Approximate values: calculated results with some random noise added.

The maximum saddle-point energy of jumps in which the solute moves that approximate r²SCAN assigns to Al migration by the vacancy mechanism in HfO2 (P21/c, monoclinic, on Hf's site, paired with a vacancy of Hf, charge -5) (remark: The guest and the vacancy have formal charges of one sign, so they may repel, and be kept together only by the definition) is about 1.1 eV.
In the approximate HSE06 description of Ga migration by the vacancy mechanism in Al2O3 (C2/m, θ-phase, on Al's site, paired with a vacancy of Al, charge -3), the barrier to migration in the [0 1 0] direction is about 3.3 eV.
With approximate r²SCAN+rVV10 with HSE06 band edges, the valence-band edge of InP above that of FeSe₂ for cubic InP(100)/orthorhombic FeSe₂(101) is -1.13 eV.
When vacancy-mediated Ge diffusion on the Ga sublattice in β-Ga₂O₃ (q=-2) is treated with approximate r²SCAN, the activation barrier for migration along the (0 0 1) plane (upper bound) is 3.06 eV.
Estimated GB segregation free energy for Ta solute in Au at 700 K (approximate r²SCAN): -0.47 eV.
